Surrogate-model predictions

With estimated HSE06 hybrid DFT, we obtain for a defect pair of a substitutional Al impurity at the Hf site and a substitutional P impurity at the O site (Al_{Hf}–P_{O}) in polar orthorhombic HfO₂ [Pca2₁] a binding energy (isolated defects minus complex) for neutral defects of 3.03 eV.
With ML-HSE06 hybrid DFT, we obtain for a defect pair of a substitutional Cl impurity at the C site and an interstitial Ni atom (Cl_{C}–Niᵢ) in 4H-SiC a binding energy (isolated defects minus complex) for Cl_{C} (q = +3) + Niᵢ (q = 0) → (Cl_{C}-Niᵢ) (q = +3) of 0.24 eV.